Surrogate-model predictions

* 4H-silicon carbide, diffusion of the Zr_C-V_C complex, 1- charge state: surrogate r2SCAN migration barrier 4.16 eV
* hafnium oxide (space group No. 29), fluorine incorporated on the oxygen sublattice paired with lanthanum incorporated on the hafnium sublattice (F_O–La_Hf): ML-HSE06 (remark: shallow levels aren't counted) ε(1+/0) − E_v 0.56 eV